Hf7Ta5N18 [P3] | ML-r2SCAN | absorption of a small sphere in water (700 to 1350 nm): 2.3 μm²/μm³
C5H4PtN2O5 [P2_1] | ML-r²SCAN+rVV10 and HSE06 | largest longitudinal e: 0.2 C/m²
Ba2Be3Cu13In4Pt6 [Fm-3m] | ML-r2SCAN | sunlight absorbed by an opaque piece: 33 %
InLu2O6Y [Pnma] | ML-HSE06 | reflectance below the gap: 0.11
CoDySi [Pnma] | ML-r2SCAN | Young's modulus: 157 GPa
Ni6RhZr5 [Cmmm] | ML-r2SCAN | magnetisation: 0.04 T
La4NiO13Si3 [P6_3] | ML-r2SCAN | distance to the next conduction band: 0.0 eV
Cu8Sc3 [C2/m] | ML-r2SCAN | interband ε2 (5 eV): 9